Estimated by a model fitted to DFT

Crystal & Space group & Case & Theory & Result \\
\hline
monoclinic HfO2 & P21/c & W on Hf's site next to interstitial Cu & ML-estimated HSE06 hybrid DFT & binding energy (positive if they attract) (Fermi level at the conduction band's bottom) 0.7 eV \\
HfZrO4 & Pc & Be on Hf's site next to Ga on Zr's site, an ordered alloy & ML-predicted HSE06 hybrid DFT & binding energy (positive if they attract) (Be_Hf(+1) + Ga_Zr(0) → Be_Hf–Ga_Zr(+1)) 1.2 eV \\
β-Ga2O3 & C2/m & Mo on Ga's site next to interstitial Ga & surrogate HSE06 hybrid DFT & binding energy (positive if they attract) (Mo_Ga(0) + Ga_i(+1) + 2 e⁻ → Mo_Ga–Ga_i(-1)) 0.8 eV \\
4H-SiC & P6$_{3}$mc & complex formed by silicon-site hafnium and a nitrogen interstitial (Hf$_\text{Si}$–N$_\text{i}$) & ML-estimated HSE06 hybrid DFT & binding energy (positive if they attract) (between neutral defects) 0.57 eV \\